Estimated by a model fitted to DFT

ilmenite-type calcium stannate (01-12) covered by CaMg2As2(10-11) | estimated r2SCAN+rVV10 | work of separation per unit area: 1.15 J/m^2
tantalum phosphide (101) covered by Ti3Ge(101) | estimated r2SCAN+rVV10 | work of separation per unit area: 3.83 J/m^2
palladium tetrafluoride (110) covered by diplatinum silicide (112) | estimated r2SCAN+rVV10 (remark: this method failed a lab check: work of separation) | work of separation per unit area: 2.58 J/m^2
nickel(II) sulfide (02-21) covered by TbMg(110) | estimated r2SCAN+rVV10 | work of separation per unit area: 3.07 J/m^2
C2/m TaAs2(10-1) on P63/mmc WSe2(0001) | estimated r2SCAN+rVV10 (remark: this method failed a lab check: work of separation) | work of separation per unit area: 0.3 J/m^2
magnesium germanium phosphide (110) covered by iron platinum (001) | estimated r2SCAN+rVV10 (remark: this method failed a lab check: work of separation) | work of separation per unit area: 3.15 J/m^2
tetrapalladium sulfide (100) covered by Ru5Si3(100) | estimated r2SCAN+rVV10 | work of separation per unit area: 3.91 J/m^2
tantalum oxynitride (100) covered by Ta6S(100) | estimated r2SCAN+rVV10 (remark: this method failed a lab check: work of separation) | work of separation per unit area: 2.32 J/m^2
strontium hafnate (010) covered by niobium iron antimonide (100) | estimated r2SCAN+rVV10 | work of separation per unit area: 1.7 J/m^2
Pm-3n W(110) on Pm-3m HoHg(100) | estimated r2SCAN+rVV10 | work of separation per unit area: 3.7 J/m^2
CaIn2P2(0001) covered by MnGa(001) | estimated r2SCAN+rVV10 (remark: this method failed a lab check: work of separation) | work of separation per unit area: 2.13 J/m^2
Pm-3m KTaO3(110) on R-3m KErS2(10-14) | estimated r2SCAN+rVV10 | work of separation per unit area: 0.75 J/m^2
P63/mmc Ru(10-11) on Fd-3m SrPd2(110) | estimated r2SCAN+rVV10 | work of separation per unit area: 3.12 J/m^2
antimony selenide (100) covered by cesium lead fluoride (110) | estimated r2SCAN+rVV10 | work of separation per unit area: 0.24 J/m^2
lithium oxide (111) covered by AgCd2GaS4(110) | estimated r2SCAN+rVV10 | work of separation per unit area: 0.31 J/m^2
indium(110) covered by MgPd(100) | estimated r2SCAN+rVV10 | work of separation per unit area: 2.55 J/m^2
Pd13Te3(100) covered by trichromium silicide (100) | estimated r2SCAN+rVV10 | work of separation per unit area: 4.32 J/m^2
AlGaAs2(001) [zincblende (100)] covered by magnesium orthosilicate (101) | estimated r2SCAN+rVV10 | work of separation per unit area: 1.46 J/m^2
Ta2Ni(110) covered by lanthanum monosulfide (100) | estimated r2SCAN+rVV10 | work of separation per unit area: 2.77 J/m^2
SrZn2As2(10-11) covered by nickel germanide (001) | estimated r2SCAN+rVV10 (remark: this method failed a lab check: work of separation) | work of separation per unit area: 1.13 J/m^2
Li2CeN2(0001) covered by indium monoselenide (0001) [P-6m2] | estimated r2SCAN+rVV10 | work of separation per unit area: 0.39 J/m^2
P6/mmm NbAu2(10-10) on Im-3m Cs(100) | estimated r2SCAN+rVV10 | work of separation per unit area: 1.41 J/m^2
indium(101) coating on disilicon dinitride oxide (110) (sinoite structure) | estimated r2SCAN+rVV10 (remark: this method failed its lab check) | interface separation energy: 1.11 J/m^2
ErNiSb(110) covered by tungsten mononitride (10-12) | estimated r2SCAN+rVV10 (remark: this method failed a lab check: work of separation) | work of separation per unit area: 3.17 J/m^2
Zr2Ni(211) covered by indium(110) | estimated r2SCAN+rVV10 | work of separation per unit area: 2.61 J/m^2
Fm-3m SrS(100) on Cmmm CdUO4(010) | estimated r2SCAN+rVV10 | work of separation per unit area: 0.6 J/m^2
silver bromide (100) covered by silicon(100) | estimated r2SCAN+rVV10 | work of separation per unit area: 1.22 J/m^2
cesium bromide (110) covered by iron rhodium (110) | estimated r2SCAN+rVV10 (remark: this method failed a lab check: work of separation) | work of separation per unit area: 0.65 J/m^2
magnesium antimonide (0001) covered by tungsten disulfide (0001) | estimated r2SCAN+rVV10 | work of separation per unit area: 0.48 J/m^2
ilmenite-type calcium stannate (10-14) covered by sodium sulfide (110) | estimated r2SCAN+rVV10 | work of separation per unit area: 0.96 J/m^2
copper(I) chloride (100) covered by YPt2(100) | estimated r2SCAN+rVV10 (remark: this method failed a lab check: work of separation) | work of separation per unit area: 2.73 J/m^2
tin monoxide (001) covered by Hf5Si3(10-10) | estimated r2SCAN+rVV10 (remark: this method failed a lab check: work of separation) | work of separation per unit area: 1.5 J/m^2